Estimated by a model fitted to DFT

Rh(111)/LiYF<sub>4</sub>(101) interface
functional: ML-r2SCAN+rVV10
remark: this method failed a lab check: a work of adhesion's change between two substrates
work of separation W<sub>sep</sub>: 0.61 J/m²

Rh(111)/diamond-type C(111) interface
functional: ML-r2SCAN+rVV10
remark: this method failed its lab check
work of separation W<sub>sep</sub>: 2.71 J/m²